Estimates, from a fitted model

Each compound, then its ML-estimated band-gap energy [electron volts]
Cs3Bi1.16Sb0.84Br9 2.4
Li2ZnGe0.96Si0.04Se4 2.1
BaGeGa2Te6 0.9
P0.97Bi0.03 0.50
In0.86B0.14N 1.3
NiHo2O4 3.3
Rb3In2Br9 3.4
Tb1.95Pr0.05Ti2O7 3.5
Li0.85Cu0.15InSe2 1.9
Cu0.85Ag0.15Hg2InSe4 0.46
Ge2K2Te2Se3 1.5
CsSn0.2Ge0.8Br3 (space group R3m, No. 160) 2.4
ZnGa12O19 4.9
Pb0.9Sn0.1S 0.51
KBa2Nb3O10 3.3
CaMgF4 11.4